Properties predicted by machine learning for real and hypothetical materials (not simulated directly):

When SrNbC2 (10-10) (P63/mmc) is calculated with an ML model of the study of adsorption in HSE06+D4 (starting from r2SCAN's structures), the adsorption energy of sulfur from HSE06 with the D4 dispersion correction is -2.77 eV. When Al2Co4FeHg (01-18) (R-3m) is calculated with ML-r2SCAN, the r2SCAN-calculated adsorption energy E_ads for NH3 is -0.84 eV. When ZnLi6Zr (001) (P4/mmm) is calculated with ML-RPBE, the DFT-RPBE adsorption energy E_ads of H is -0.50 eV. When the (001) surface of Cs7Li3Al3Zn4As9 (P1) is calculated with an ML model of the study of adsorption in HSE06 (starting from r2SCAN+rVV10's structures), the HSE06 ΔE_ads(O) is 0.71 eV.